Estimates, from a fitted model

InBi<sub>2</sub> exhibits an ML-estimated v_L of 2.62 km·s⁻¹.
ML-estimated longitudinal sound velocity v_L of Sr<sub>2</sub>BeSb<sub>2</sub> at 300 K: 4.0 km s⁻¹